Machine-learning estimates for materials that may not exist

With ML-r2SCAN, we obtain for the (001) surface plane of monoclinic beryllium aluminate (BeAl2O4) [P21/m] a surface energy of 1.24 J/m².

Calculations on Lu2MoFe3 [P63/mmc] with ML-r2SCAN (remark: without LO-TO splitting) yield a highest zone-center phonon of 273 cm⁻¹.

Calculations on monoclinic CsRbNa4Pd2F10 [Cm] with ML-r2SCAN yield a shear modulus of 18.2 GPa.

With ML-G0W0 with spin-orbit coupling, we obtain for monoclinic Cs3Au3Bi2 [C2/c] an estimated band gap of 1.60 eV.

With ML-r2SCAN, we obtain for La4Mn3Sb8 [P-4m2] a shear modulus of 33.6 GPa.

Calculations on monoclinic Fe3O2(VO4)2 [P21/c] (T = 300 K) with ML-r2SCAN+U yield an isotopically pure lattice thermal conductivity of 2.90 W/(m K).

With ML-r2SCAN, we obtain for monoclinic Ni6Mo3Ir [P21/m] a plasma frequency of 2.72 eV.

With ML-r2SCAN+rVV10 with HSE06 band edges, we obtain for a substitutional Li impurity at the Be site in orthorhombic CdBe2S3 [Fdd2] (Δμ at the growth limit of lowest defect ΔHf) (remark: further charges may be stable) a formation energy with Fermi level in mid gap of -0.18 eV.